# Machine-learning estimates for known or invented materials

formula & method & CPD [eV] \\
\hline
molybdenum(110) (Im-3m) deposited on magnesium(10-10) (P6_3/mmc), lattice match 4 & ML-r²SCAN+rVV10 & 1.11 \\